# ML estimates for real and hypothetical materials

crystal  functional  remark  Vth change [V]
amorphous SiO₂/HfO₂ with a dipole layer of Sr oxide  ML-r2SCAN meta-GGA  a learned potential made the glass; this method failed a lab check; the HfO2 is largely crystalline  -1.148
(Sr,Ti)Ox-inserted amorphous SiO₂/HfO₂ (inserted cations: 75% Sr, 25% Ti)  ML-r2SCAN meta-GGA  a learned potential made the glass; this method failed a lab check; the HfO2 is largely crystalline  -0.921
(Y,Ce)Ox-inserted amorphous SiO₂/HfO₂ (inserted cations: 75% Y, 25% Ce)  ML-r2SCAN meta-GGA  a learned potential made the glass; this method failed a lab check; the HfO2 is largely crystalline  -0.442
(Sc,Eu)Ox-inserted amorphous SiO₂/HfO₂ (inserted cations: 75% Sc, 25% Eu)  ML-r2SCAN meta-GGA  a learned potential made the glass; this method failed a lab check; the HfO2 is largely crystalline  -0.186
(Ga,La)Ox-inserted amorphous SiO₂/HfO₂ (inserted cations: 50% Ga, 50% La)  ML-r2SCAN meta-GGA  a learned potential made the glass; this method failed a lab check; the HfO2 is largely crystalline  -0.357
(Pb,Tc)Ox-inserted amorphous SiO₂/HfO₂ (inserted cations: 75% Pb, 25% Tc)  ML-r2SCAN meta-GGA  a learned potential made the glass; this method failed a lab check; the HfO2 is largely crystalline  -0.723
(Sm,Lu)Ox-inserted amorphous SiO₂/HfO₂ (inserted cations: 75% Sm, 25% Lu)  ML-r2SCAN meta-GGA  a learned potential made the glass; this method failed a lab check; the HfO2 is largely crystalline  -0.431
(Ti,Rb)Ox-inserted amorphous SiO₂/HfO₂ (inserted cations: 50% Ti, 50% Rb)  ML-r2SCAN meta-GGA  a learned potential made the glass; this method failed a lab check; the HfO2 is largely crystalline  -1.108